Estimated by a model fitted to DFT

Task: estimate the surrogate r2SCAN+rVV10 result for cubic Co2MnSi(111)/cubic V3Sn(110).
Answer: work of separation 5.54 J/m²

Task: estimate the surrogate r2SCAN+rVV10 result for CaCu5-type ThIr5(10-10)/tetragonal ZnGeP2(100) (remark: this method failed a lab check: work of separation).
Answer: work of separation 3.19 J/m²

Q: What does surrogate r2SCAN+rVV10 give for cubic BaSnO3(100)/orthorhombic GeF2(011)?
A: The work of separation is 1.15 J/m².

Q: What does surrogate r2SCAN+rVV10 give for monoclinic ScTaO4(010)/orthorhombic Si2N2O(110)?
A: The work of separation is 2.65 J/m².

Task: estimate the surrogate r2SCAN+rVV10 result for orthorhombic Cu2SnTe3(010)/MAX-phase Ti2AlN(10-10).
Answer: work of separation 1.32 J/m²

Q: What does surrogate r2SCAN+rVV10 give for fcc Al(111)/orthorhombic Pd2B(101)?
A: The work of separation is 2.76 J/m².

Q: What does surrogate r2SCAN+rVV10 give for cubic SrTl(111)/perovskite Ti3AlC(111)?
A: The work of separation is 2.36 J/m².

Q: What does surrogate r2SCAN+rVV10 give for P-6m2 WN(10-10) on Fd-3m Ge(111) (remark: this method failed a lab check: work of separation)?
A: The work of separation is 1.42 J/m².

Q: What does surrogate r2SCAN+rVV10 give for Im-3m Na(110) on Fm-3m Au(110)?
A: The work of separation is 1.91 J/m².

Q: What does surrogate r2SCAN+rVV10 give for orthorhombic Ni2Ge(100)/hexagonal Tc(0001)?
A: The work of separation is 3.71 J/m².

Task: estimate the surrogate r2SCAN+rVV10 result for cubic Co2MnSi(110)/hexagonal InGaO3(11-20) (remark: this method failed a lab check: work of separation).
Answer: work of separation 1.8 J/m²

Q: What does surrogate r2SCAN+rVV10 give for antifluorite Na2Te(110)/zinc-blende AlSb(110)?
A: The work of separation is 0.4 J/m².